Estimated by a model fitted to DFT

formula  symmetry  system  method  result
hexagonal boron nitride  -  F_N-V_N associate  ML-estimated HSE06  pair binding energy (F_N× + V_N′ → (F_N–V_N)′, energy cost of separating the pair) 1.37 eV
zinc-blende InP  F-43m  As on In's site next to Sn on In's site  ML-HSE06  pair binding energy (As_In× + Sn_In• → (As_In–Sn_In)•, energy cost of separating the pair) 0.14 eV
bixbyite diindium trioxide  Ia-3  complex formed by an indium vacancy and the vanadium interstitial  ML-estimated HSE06  pair binding energy (EF at the CBM, energy cost of separating the pair) 4.27 eV
m-zirconium(IV) oxide  -  Ga_Zr-In_Zr associate  surrogate HSE06  pair binding energy (EF at the CBM, energy cost of separating the pair) -0.02 eV
ZnSe (zinc monoselenide)  -  Ta_Zn-Y_Zn associate  surrogate HSE06  pair binding energy (Ta_Zn′ + Y_Zn• → (Ta_Zn–Y_Zn)×, energy cost of separating the pair) 0.48 eV
HfSiO4  I41/amd  Cu on Hf's site next to a vacancy of Hf  surrogate HSE06  pair binding energy (neutral pair from neutral constituents, energy cost of separating the pair) 1.44 eV
rutile SnO2  P42/mnm  Ca on Sn's site next to In on Sn's site  ML-HSE06  pair binding energy (neutral pair from neutral constituents, energy cost of separating the pair) 0.95 eV
GaAs (gallium monoarsenide)  -  Hf_Ga-V_Ga associate  surrogate HSE06  pair binding energy (Hf_Ga• + V_Ga′′ → (Hf_Ga–V_Ga)′, energy cost of separating the pair) 0.82 eV
β-gallium sesquioxide  C2/m  F_O-N_i associate  estimated HSE06  pair binding energy (Fermi level at the host's own trapped hole's level, energy cost of separating the pair) -0.87 eV
C  Fd-3m  Ga on C's site next to O on C's site  surrogate HSE06  pair binding energy (neutral pair from neutral constituents, energy cost of separating the pair) 5.39 eV
cubic boron monoarsenide  F-43m  O_As-F_i associate  ML-predicted HSE06  pair binding energy (EF at the CBM, energy cost of separating the pair) 0.81 eV
CdTe (cadmium(II) telluride)  -  Al_Cd-I_Te associate  ML-predicted HSE06  pair binding energy (Al_Cd• + I_Te• → (Al_Cd–I_Te)••, energy cost of separating the pair) -0.35 eV